Machine-learning estimates for known or invented materials (not first-principles results).

Calculations on Li₂Sc₂Mn₂GaN₅ (P2₁/c) with ML-DFT (r2SCAN) yield a formation energy per atom of -1.07 eV atom⁻¹.

With ML-r2SCAN+U, we obtain for Ni3HfO5 (Cm) a formation energy per atom of -2.01 eV atom⁻¹.

Calculations on K2UW2O10 (Pnma) with ML-r2SCANh yield a formation energy per atom of -2.65 eV atom⁻¹.

Calculations on V₁₃Fe₇Ge₂₈RuRh (Pmmm) with ML-DFT (r2SCAN) yield a formation energy per atom of -0.16 eV atom⁻¹.

With ML-r2SCAN+rVV10, we obtain for Hf3P2S3 (C2/m) a formation energy per atom of -1.52 eV atom⁻¹.

With ML-DFT (r2SCAN), we obtain for Y₄HfZr₃TaN₁₁ (P1̄) a formation energy per atom of -1.84 eV atom⁻¹.

Calculations on Tl₄CeSe₄ (C2/m) with ML-r2SCAN+rVV10 yield a formation energy per atom of -0.93 eV atom⁻¹.

With ML-DFT (r2SCAN), we obtain for CaLa2Ag (Immm) a formation energy per atom of -0.10 eV atom⁻¹.